{"formula": "Nb3MoCo2", "sg": "P4/mmm, #123", "xc": "ML-r2SCAN meta-GGA", "plasma frequency [eV]": 4.17}
{"formula": "Ca4ZrB6O15", "sg": "I4/mmm, #139", "case": "(001)-oriented surface", "xc": "ML-r2SCAN meta-GGA", "ionization energy [eV]": 6.18}
{"formula": "amorphous SiO2 with a Sr3Hf metal gate", "xc": "ML-r2SCAN meta-GGA", "remark": "a learned potential made the glass; this method failed a lab check", "effective work function [eV]": 2.89}
{"formula": "zirconium", "sg": "Im-3m, #229", "case": "dilute limit of Ti doping", "xc": "ML-r2SCAN meta-GGA", "heat of solution from its element [eV]": 0.34}
{"formula": "Cd2Ru2O7", "sg": "Cmcm, #63", "xc": "ML-r2SCAN meta-GGA", "electron effective mass [electron masses]": 1.28}
{"formula": "AgTaO3/Ba0.5Sr0.5ZrO3 on KNbO3(001)", "xc": "an ML model of a dielectric-dependent hybrid with spin–orbit coupling", "remark": "this method failed a lab check", "hole barrier from the first layer into the second [eV]": 0.93}
{"formula": "Ni2Ge/ZnO (10-10) metal-semiconductor junction", "xc": "ML-r2SCAN meta-GGA", "interface energy [J/m²]": 1.40}
{"formula": "HfN (100)/1L-WSSe (Se side down)", "xc": "ML-r2SCAN+rVV10", "unrelaxed work of separation [J/m²]": 0.98}
{"formula": "Li2PbBr4", "sg": "C2/m, #12", "xc": "ML-r2SCAN+rVV10", "shear modulus [GPa]": 7.8}
{"formula": "KMoSbO5", "sg": "P21/c, #14", "xc": "ML-r2SCAN, quasi-harmonic to first order", "mean linear thermal expansion at 300 K by r2SCAN [10⁻⁶/K]": 18.5}
{"formula": "amorphous Nd0.6Hf0.4O1.7 gate dielectric on GaAs", "xc": "ML-r2SCAN with hybrid band edges", "remark": "a learned potential made the glass; this method failed a lab check; 4f levels left out", "electron barrier [eV]": 2.00}
{"formula": "Na3Sc3ZrS8", "sg": "R-3m, #166", "xc": "ML-r2SCAN meta-GGA", "electron effective mass [electron masses]": 0.79}